These calculated values have been blurred a little, so none is exact

approximate HSE06 predicts that S substituting for N paired with Zn replacing a Ga atom in wurtzite GaN has an equilibrium binding energy at the valence band's top of 0.35 eV.
approximate HSE06 gives As on Si's site next to C on Si's site in silicon a binding energy (positive if they attract) (As_Si(+1) + C_Si(0) → As_Si–C_Si(+1)) of -0.57 eV.
approximate HSE06 gives O on F's site next to Y on Ca's site in CaF2 (Fm-3m) (remark: the host may rearrange around O_F–Y_Ca(-2)) a (0/-2) level measured from the valence band maximum of 9.68 eV.
approximate HSE06 gives Zr on the Hf sublattice directly beside Ti on the Hf sublattice in monoclinic HfO2 a fixed-charge binding energy for Ti_Hf(-1) + Zr_Hf(0) → Ti_Hf–Zr_Hf(-1) of 0.16 eV.
approximate HSE06 gives the nearest-neighbour configuration of Ga on the Zn sublattice and the Ag_Zn substitutional defect in wurtzite ZnO (P63mc) a binding energy (positive if they attract) (Fermi level at the valence band's top) of -0.05 eV.
approximate HSE06 gives a single C atom replacing N paired with a single Mg atom replacing Al at nearest-neighbour distance in wurtzite AlN a binding energy (positive if they attract) (C_N(-1) + Mg_Al(-1) → C_N–Mg_Al(-2)) of -0.94 eV.
approximate HSE06 predicts that substitutional La on the Hf site with substitutional N on the O site as its nearest neighbour in hafnon, HfSiO4 has a pair binding energy (La_Hf(-1) + N_O(+1) → La_Hf–N_O(0)) of 0.36 eV.
approximate HSE06 gives Hf on Al's site next to Mg on Al's site in θ-Al2O3 a transition level above valence band (+1/0) of -0.22 eV.
approximate HSE06 predicts that interstitial O next to interstitial O in Hf0.5Zr0.5O2 in hafnia's polar orthorhombic form, with Hf and Zr in alternate (001) planes (remark: O_i–O_i(-4) may not be converged) has a binding energy when E_F lies at mid-gap of 0.45 eV.
approximate r2SCAN predicts that interstitial Pt atoms, q = 0 in SiO2 (P3221) (α-quartz) has a diffusion barrier (along [0 0 1]) of 0.44 eV.
approximate HSE06 gives P on C's site next to S on C's site in 4H-SiC a +2/+1 ionization level above the VBM of 2.45 eV.
approximate HSE06 gives Sn migration by the interstitial mechanism in La2O3 (P-3m1) (hexagonal, charge 0) a diffusion barrier (within the (0 0 1) plane) of 1 eV.
approximate HSE06 gives the Hf_Zr-Mg_Zr complex in baddeleyite (ZrO2) a ε(0/-2) − E_V of 1.6 eV.
approximate r2SCAN gives interstitially diffusing Mg in charge state +2 in GaP (F-43m) (zinc-blende) an energy barrier for diffusion (excluding formation) (in all three dimensions) of 1.1 eV.
approximate r2SCAN predicts that interstitially diffusing Al with charge +1 in BAs (F-43m) (zinc-blende) (remark: In r2SCAN a form with the displaced host atom further from the guest, or the host further rearranged, lies up to 0.7 eV below the lowest compact form) has a hopping barrier for long-range diffusion (in all three dimensions) of 0.74 eV.
approximate HSE06 predicts that Al atom at an interstitial site with charge +1 in MoS2 (bulk 2H) has a rate-limiting migration barrier (within the (0 0 1) plane) of 1.46 eV.